monolayer ZrS2 on VTe2; ML-r2SCAN+rVV10; unrelaxed work of separation: 0.3 J/m²
SrSnO₃/AgSbO₃ heterojunction, coherently strained to (001)-oriented BiGaO₃; an ML model of a dielectric-dependent hybrid + SOC (remark: this method failed a lab check); hole barrier from the first layer into the second: -1.3 eV
GdSnIrO₆ (space group #163); ML-HSE06; predicted band gap: 1.2 eV
YSnPo₂BiO₇(010) (space group #54); ML-r2SCAN; ionization energy: 4.6 eV
film of RhGa on AlN(10-10); ML-r2SCAN; interface energy: 2.2 J/m²
ZnS/GaAs₀.₂₅P₀.₇₅ heterojunction, coherently strained to (001)-oriented GaP; ML-HSE06 + SOC (remark: this method failed a lab check); hole barrier from the first layer into the second: -1.3 eV
LaAu₃Ru₄O₁₂ (space group #204), neutral vacant Ru site (Va_{Ru}), ruthenium-rich environment; ML-r2SCAN; formation energy: 1.4 eV
C₁₂H₁₉N₃Zr₃ (space group #4); ML-r2SCAN+rVV10; predicted band gap: 2.3 eV